These calculated values have been blurred a little, so none is exact

approximate hybrid DFT (HSE06) gives strontium on the lanthanum site neighboring the hydrogen interstitial in hexagonal lanthanum(III) oxide a pairing energy (neutral defects, positive means attraction) of 5.01 eV.

approximate hybrid DFT (HSE06) gives B migration by the interstitial mechanism in C in Fd-3m (diamond-cubic, charge -1, unpaired electrons: 2) a migration barrier for 3D diffusion of 4 eV.

approximate DFT (r2SCAN) predicts that diffusion of interstitial sulfur in wurtzite gallium(III) nitride (neutral) has an energy barrier for migration within the (0 0 1) plane of 1.03 eV.

approximate DFT (r2SCAN) predicts that diffusion of interstitial chlorine in θ-aluminium oxide (+1 charge state) has an E_m along [0 1 0] of 0.19 eV.